Estimated by a model fitted to DFT

compound & symmetry & system & functional & remark & transition level below conduction band (0/-1) [eV] \\
\hline
CuAu-I ordered In₀.₅Ga₀.₅As & P4̄m2, No. 115 & lithium on the gallium site neighboring beryllium on the gallium site (Li_{Ga}–Be_{Ga}), an ordered alloy & surrogate DFT-HSE06 & shallow levels aren't counted & 0.53 \\